Surrogate-model predictions

Compound  Symmetry  Case  Method  Result
ZrO2  P42/nmc  interstitial Cr diffusion, tetragonal, charge +3  estimated HSE06  migration barrier 2.49 eV
HfO$_{2}$  Pca2$_{1}$  interstitial vanadium diffusion, polar orthorhombic, +3 charge state  ML-predicted HSE06  migration barrier 2.66 eV
β-Ga2O3  -  interstitially diffusing Fe with charge 0  ML-r2SCAN  rate-limiting migration barrier 0.25 eV
zinc-blende ZnS  -  Hf_int(0)  ML-predicted r2SCAN  energy barrier for diffusion (excluding formation) 1.31 eV
CdTe  F-43m  Sn migration by the vacancy mechanism, zinc-blende, on Cd's site, paired with a vacancy of Cd, charge -2  surrogate r2SCAN  rate-limiting migration barrier 1.35 eV
InP  F-43m  C_i(-2), zinc-blende  ML-predicted r2SCAN  migration enthalpy 1.28 eV
SiC  F-43m  Ti on interstitial sites in the +2 charge state, 3C  surrogate r2SCAN  migration barrier 2.63 eV
CaF2  -  -2 state of the Ta_Ca-V_Ca pair, fluorite-type  ML-r2SCAN  migration barrier 2.52 eV
GaAs  F-43m  interstitial Mn carrying total charge 0, zinc-blende  ML-estimated r2SCAN  kinetic barrier to long-range diffusion 0.4 eV
hafnon, HfSiO4  -  Fe_int^+2  estimated r2SCAN  migration energy 0.55 eV
GaSb  F-43m  B atom at an interstitial site [-1], zinc-blende  ML-r2SCAN  energy barrier for diffusion (excluding formation) 0.77 eV
Si3N4  -  interstitial Cd [+1], β-phase  ML-r2SCAN  rate-limiting migration barrier 0.08 eV
TiO2  -  F in interstitial configuration in charge state +1, rutile  surrogate r2SCAN  migration barrier 1.58 eV
litharge-type SnO  -  0 state of N in interstitial configuration  surrogate r2SCAN  energy barrier for diffusion (excluding formation) 1.27 eV
ZnO  P63mc  interstitial Fe atoms, q = +3, wurtzite  estimated r2SCAN  activation energy for migration 0.85 eV
zinc-blende ZnSe  -  Ru interstitial with charge +1  estimated r2SCAN  migration enthalpy 0.55 eV
AlN  P63mc  Hf interstitial in the +2 charge state, wurtzite  estimated r2SCAN  hopping barrier for long-range diffusion 1.92 eV
BAs  -  Ba interstitial, q = +2, zinc-blende  ML-predicted r2SCAN  migration enthalpy 1.79 eV
cuprite Cu2O  -  +2 state of interstitially diffusing Fe  estimated HSE06  migration barrier 0.56 eV
fcc Ni  -  F(Ni) diffusing via V(Ni)  ML-r2SCAN  long-range migration barrier 0.92 eV
Al2O3  R-3c  Cr migration by the interstitial mechanism, corundum, charge +2  ML-r2SCAN  kinetic barrier to long-range diffusion 3.82 eV
Y3Al5O12  -  +3 state of As on the O site paired with a O vacancy, garnet  estimated r2SCAN  migration energy 2.04 eV
GaP  F-43m  Sb migration by the interstitial mechanism, zinc-blende, charge +3  estimated r2SCAN  kinetic barrier to long-range diffusion 1.57 eV
La2O3  -  interstitial Si [+2], hexagonal  ML-estimated HSE06  migration enthalpy 1.51 eV
Al  Fm-3m  Al-site Sr with an adjacent Al vacancy, fcc  estimated r2SCAN  long-range migration barrier 1.59 eV
Si  -  Sb substituting Si and migrating via a Si vacancy with charge 0, diamond-cubic  ML-r2SCAN  rate-limiting migration barrier 1.3 eV
HfZrO4  -  interstitial Al atom carrying total charge +1, ordered ferroelectric  ML-r2SCAN  kinetic barrier to long-range diffusion 1.97 eV
WSe2  P63/mmc  interstitial Hf in charge state 0, bulk 2H  ML-predicted HSE06  migration barrier 1.72 eV
SiO2  P3221  Nb atom at an interstitial site with charge +3, α-quartz  ML-estimated r2SCAN  energy barrier for diffusion (excluding formation) 0.63 eV
quartz-type GeO2  -  B(i) carrying total charge +3  estimated HSE06  rate-limiting migration barrier 0.94 eV
bixbyite Y2O3  -  interstitial Ga atoms in charge state -1  ML-r2SCAN  migration barrier 1.03 eV
LiTaO3  R3c  vanadium migration by the interstitial mechanism, rhombohedral, charge +1  ML-HSE06  migration barrier 1.79 eV